Estimates, from a fitted model

# ML-estimated formation enthalpy [eV/atom]; ML-estimated thermal conductivity [W/(m K)]
KSn13: -0.10, 18.1
Cs<sub>2</sub>Ce<sub>3</sub>Si<sub>3</sub>Sn<sub>2</sub>O<sub>15</sub>: -3.1, 2.30
nickel molybdenum sulfide NiMoS<sub>4</sub> [P2/c, no. 13]: -0.55, 5.1
tellurium dibromide: -0.32, 0.97
potassium tetrafluoroiodate: -2.0, 0.81
Y<sub>3</sub>Ga intermetallic: -0.43, 5.6
TeBe12: -0.07, 40.4
yttrium sesquitelluride: -1.6, 1.69
CePt<sub>2</sub> intermetallic: -1.1, 9.7
Ga15Si26: 0.00, 18.4
rubidium aluminum zinc hydride RbAlZnH<sub>6</sub>: -0.18, 2.10
lead tungsten oxide Pb<sub>2</sub>W<sub>3</sub>O<sub>8</sub>: -1.8, 3.71
Cr<sub>2</sub>TeO<sub>2</sub> [P-3m1, no. 164]: -1.6, 6.0
MgGa2H: -0.11, 33.0
BaFe(SiO<sub>3</sub>)<sub>2</sub>: -2.9, 2.18
BiSF: -1.3, 1.26
potassium rhenium hydride K<sub>2</sub>ReH<sub>6</sub>: -0.21, 2.34
Al<sub>5</sub>Nb<sub>0.11</sub>O<sub>12</sub>Y<sub>2.89</sub>: -3.6, 9.5
iridium manganese oxide Ir<sub>0.34</sub>Mn<sub>0.66</sub>O<sub>2</sub>: -1.5, 15.4
LiBrO<sub>3</sub>: -0.74, 1.43
TmAl8Pt4: -0.9, 20.5
holmium monoxide: -3.1, 25.2
I<sub>3</sub>K<sub>7</sub>O<sub>15</sub>Pb: -1.3, 1.10
indium(III) chloride: -1.4, 1.69
CaBiAs2P2: -0.43, 1.48
samarium gadolinium cobalt oxide Sm<sub>0.6</sub>Gd<sub>0.4</sub>CoO<sub>2.985</sub>: -2.6, 3.61
potassium barium rhenium fluoride K<sub>2</sub>BaReF<sub>8</sub>: -3.1, 1.06
magnesium zinc sulfide Mg<sub>17</sub>Zn<sub>12</sub>S<sub>29</sub>: -1.4, 4.44
LiHCl<sub>2</sub>: -1.4, 1.75
VHSe<sub>2</sub>: -0.66, 4.90
aluminum selenide Al<sub>13</sub>Se<sub>2</sub>: -0.21, 24.2
LiCs2TlF6: -2.7, 1.11